ML-r²SCAN predicts that monoclinic InCrO<sub>4</sub>(OH) in #14 has an average sound velocity of 2.99 km/s. ML-r²SCAN gives BaSrCu2S3 in P21 a specific heat at constant volume at 298 K of 0.371 J g⁻¹ K⁻¹. ML-r²SCAN predicts that CsLiRaP2O7 in P21/c has a bulk modulus (K) of 41 GPa. ML-r²SCAN shifted to the HSE06 gap predicts that monoclinic Cs<sub>2</sub>ZrGe<sub>2</sub>O<sub>7</sub> in #15 has an absorption coefficient at 589 nm from direct transitions of 0.0 per μm. ML-r²SCAN gives tetragonal Ce<sub>2</sub>MgNi<sub>2</sub> in #127 a spin polarization ratio at the Fermi level of 35 %. ML-r²SCAN predicts that AgMg2Al6VSi6O19(BO3)3(OH)3 in Cm has a net spin moment of 0.008 μB/atom. ML-r²SCAN+rVV10 predicts that rhombohedral Na<sub>2</sub>Rb<sub>2</sub>ZnAs<sub>2</sub> in #166 (at 300 K) has a median mean free path of heat-carrying phonons of 17.6 nm. ML-r²SCAN gives tetragonal bismuthyl chloride in #129 an electronic band gap at the r2SCAN level without SOC of 3.15 eV.